1. amorphous Hf70W17La13 oxynitride with 50% N: ML-r²SCAN+rVV10 (remark: a learned potential made the glass) E-modulus 137 GPa
2. amorphous indium hafnium oxide (Hf/(In+Hf) = 0.17): ML-r²SCAN+rVV10 (remark: a learned potential made the glass) E-modulus 113 GPa
3. amorphous Hf66Sr26Al8 oxide: ML-r²SCAN+rVV10 (remark: a learned potential made the glass) E-modulus 111 GPa
4. Zr–La–Ge glass (55 at.% Zr, 15 at.% La and 30 at.% Ge): ML-r²SCAN+rVV10 (remark: a learned potential made the glass) E-modulus 83 GPa
5. amorphous As22Ge5Te73: ML-r²SCAN+rVV10 (remark: a learned potential made the glass) E-modulus 19.0 GPa
6. amorphous MgGaSnOx (Mg:Ga:Sn = 64:22:14): ML-r²SCAN+rVV10 (remark: a learned potential made the glass) E-modulus 127 GPa
7. amorphous HfTeAlOx (Hf:Te:Al = 48:26:26): ML-r²SCAN+rVV10 (remark: a learned potential made the glass) E-modulus 106 GPa
8. amorphous Ge–As–Te (4 at.% Ge, 10 at.% As and 86 at.% Te): ML-r²SCAN+rVV10 (remark: a learned potential made the glass) E-modulus 19.0 GPa
9. Fe–Co–Nb glass (44 at.% Fe, 44 at.% Co and 12 at.% Nb): ML-r²SCAN (remark: a learned potential made the glass; the modulus is about 15% above a fully relaxed glass's) E-modulus 155 GPa
10. amorphous WLaOx (W:La = 60:40): ML-r²SCAN+rVV10 (remark: a learned potential made the glass) E-modulus 46.7 GPa
11. amorphous Sn–Te–Se (5 at.% Sn, 36 at.% Te and 59 at.% Se): ML-r²SCAN+rVV10 (remark: a learned potential made the glass) E-modulus 16.4 GPa
12. amorphous Si-Al-Ca-O-N (cation ratio Si:Al:Ca = 47:44:9, N/(N+O) = 0.1): ML-r²SCAN+rVV10 (remark: a learned potential made the glass) E-modulus 105 GPa